Estimates, from a fitted model

For each compound: ML-estimated average volume per atom [Å³]; ML-estimated thermal conductivity [W/(m K)]
Ge6Nb2Ta9Te2 is 17.95 7.9
Ga11Zr4 is 17.36 43
CuDy3O7Se is 13.58 1.6
AgC2F6I2O6 is 14.70 0.9
BiBaH4O2F5 is 12.02 0.76
F10LiY3 is 12.25 3.0
O3Tl is 13.35 2.7
Bi6Ce3Hf4Ni4 is 23.0 1.9